Properties predicted by machine learning for known or invented materials (not calculations)

Na3Cr4In6Mo9P2O50 (No. 2) | ML-r2SCAN+U, with HSE06's ε∞ | static dielectric constant: 9.9